A neutral Pd vacancy in La12Pd5In in Immm (Pd-rich) was studied in ML-DFT-r2SCAN, where its ΔEf equals 1.96 eV.

Within ML-DFT-r2SCAN, the neutral O vacancy (V_O) in ordered AgIn0.5Al0.5O2 in I-4 (O-rich limit) is found to have a ΔEf of 3.15 eV.

The neutral Hf vacancy (V_Hf) in Sc-Hf-Au compound Sc2HfAu in Fm-3m (Hf-rich limit) was studied in ML-DFT-r2SCAN, where its ΔEf equals 0.98 eV.

A neutral Te vacancy in CsLaTe2 in P63/mmc (Te-rich) was studied in ML-r²SCAN+rVV10, where its ΔEf equals 4.42 eV.

A neutral O vacancy in InYO3 in P63/mmc (O-rich) was studied in ML-r²SCAN+rVV10, where its ΔEf equals 4.67 eV.

The neutral Al vacancy (V_Al) in lutetium aluminum oxide (Lu3Al5O12) in Ia-3d (Al-rich limit) was studied in ML-DFT-r2SCAN, where its ΔEf equals 12.26 eV.

The neutral O vacancy (V_O) in lanthanum hafnium niobium oxide (LaHfNbO6) in Pna21 (O-rich limit) was studied in ML-DFT-HSE06, where its ΔEf equals 6.32 eV.

Within ML-r²SCAN+rVV10, the neutral P vacancy (V_P) in silver bismuth phosphide (AgBi4P6) in Cc (P-rich limit) is found to have a ΔEf of 0.68 eV.

The neutral Al vacancy (V_Al) in La-Al-Sn compound LaAlSn3 in Pm-3n (Al-rich limit) was studied in ML-DFT-r2SCAN, where its ΔEf equals 0.06 eV.

The neutral N vacancy (V_N) in NaGe2N3 in Cmc21 (N-rich limit) was studied in ML-DFT-r2SCAN, where its ΔEf equals 2.44 eV.

Within ML-DFT-r2SCAN, the neutral Ga vacancy (V_Ga) in Tm-Ag-Ga compound Tm2AgGa in P4/mmm (Ga-rich limit) is found to have a ΔEf of 2.11 eV.

Within ML-r²SCAN+rVV10, a neutral Ra vacancy in Fr2RaSrBi2 in P-4m2 (Ra-rich) is found to have a ΔEf of 3.45 eV.